Approximate values from a learned model for known or invented materials (not simulated directly)

Ag2CuSeO4 in No. 69
functional: ML-r²SCAN+rVV10
shear modulus: 16 GPa

Li4CoO3 in No. 9
functional: ML-r²SCAN+U
shear modulus: 46 GPa

Ta6Ti8Ir4Rh in I4/mmm
functional: ML-r2SCAN
shear modulus: 91 GPa

Ti2B3 in No. 194
functional: ML-r2SCAN
shear modulus: 232 GPa

Cu2MgTi2Ta2O12 in No. 1
functional: ML-r²SCAN+U
shear modulus: 83 GPa

TmZr3Al7Au3 in No. 5
functional: ML-r2SCAN
shear modulus: 74 GPa

Zr10CrSb4As in No. 97
functional: ML-r2SCAN
shear modulus: 61 GPa

Sr2(CN2)F2 in No. 64
functional: ML-r²SCAN+rVV10
shear modulus: 23 GPa

YNb2Ge2N6 in R-3m
functional: ML-PBEsol
shear modulus: 65 GPa

Ba2In3FeNi4 in No. 12
functional: ML-r2SCAN
shear modulus: 20 GPa

Ca2BN2I in No. 166
functional: ML-r2SCAN
shear modulus: 19 GPa

LaNi3ZnAl in P2/m
functional: ML-r2SCAN
shear modulus: 51 GPa